Surrogate-model predictions

{"compound": "GaN", "system": "vacancy–Hf defect pair (V_{Ga}–Hf_{Ga})", "method": "surrogate DFT-HSE06", "pairing energy (neutral pair from neutral constituents, positive = bound) [eV]": 2.82}
{"compound": "3C-SiC", "system": "P–Ca defect pair (P_{Si}–Ca_{Si})", "method": "surrogate DFT-HSE06", "pairing energy ((Ca_{Si}–P_{Si})× from Ca_{Si}′ + P_{Si}•, positive = bound) [eV]": 0.79}
{"compound": "HfO2", "space_group": "Pca2_1, No. 29", "system": "W interstitial migration, polar orthorhombic, q=0", "method": "ML-estimated DFT-r2SCAN", "migration barrier [eV]": 2.36}
{"compound": "HfZrO4", "space_group": "Pc", "system": "Hf on Zr's site next to N on O's site, an ordered alloy", "method": "surrogate DFT-HSE06", "pairing energy (Fermi level at the host's own trapped hole's level, positive = bound) [eV]": -0.16}
{"compound": "c-In2O3", "system": "Zn–Ca defect pair (Zn_{In}–Ca_{In})", "method": "surrogate DFT-HSE06", "remark": "shallow levels aren't counted", "(+1/0) donor level above the valence band [eV]": 0.61}
{"compound": "InGaZnO4", "space_group": "P2/m", "system": "As on Ga's site next to a vacancy of O, an ordered alloy", "method": "estimated DFT-HSE06", "pairing energy ((As_{Ga}–V_{O})•••• from As_{Ga}•• + V_{O}••, positive = bound) [eV]": -1.37}
{"compound": "β-Ga2O3", "space_group": "C2/m, No. 12", "system": "Ga–Ta defect pair (Ga_{i}–Ta_{Ga})", "method": "surrogate DFT-HSE06", "pairing energy ((Ta_{Ga}–Ga_{i})••• from Ta_{Ga}• + Ga_{i}••, positive = bound) [eV]": 0.37}
{"compound": "cubic BAs", "space_group": "F-43m, No. 216", "system": "K–H defect pair (K_{i}–H_{i})", "method": "ML-estimated DFT-HSE06", "pairing energy ((H_{i}–K_{i})• from H_{i}× + K_{i}•, positive = bound) [eV]": 0.37}
{"compound": "rutile GeO2", "space_group": "P42/mnm", "system": "N on O's site next to Zn on Ge's site", "method": "surrogate DFT-HSE06", "pairing energy ((N_{O}–Zn_{Ge})• from N_{O}× + Zn_{Ge}•, positive = bound) [eV]": 2.38}
{"compound": "2H-MoS2", "system": "Si–Be defect pair (Si_{S}–Be_{Mo})", "method": "surrogate DFT-HSE06", "remark": "shallow levels aren't counted", "(−1/−2) double acceptor level above the valence band [eV]": 1.13}
{"compound": "alpha-quartz SiO2", "space_group": "P3_221, No. 154", "system": "K–Ge defect pair (K_{Si}–Ge_{Si})", "method": "ML-DFT-HSE06", "pairing energy (neutral pair from neutral constituents, positive = bound) [eV]": 0.56}
{"compound": "Nb", "space_group": "Im-3m", "system": "Sn migration by the vacancy mechanism, bcc, on Nb's site, paired with a vacancy of Nb", "method": "ML-DFT-r2SCAN", "migration barrier [eV]": 1.07}